Estimates for ideal, clean interfaces

Calculations on La (001) deposited on ZnTiO3 (10−14) (ilmenite type) with surrogate r2SCAN+rVV10 (remark: this method failed a lab check: a work of adhesion's change between two substrates) yield a work of separation of 2.03 J/m2.